Ca3AlIn2 (P4/mmm) | ML-DFT (r2SCAN) | real part of the dielectric function at 633 nm -9.2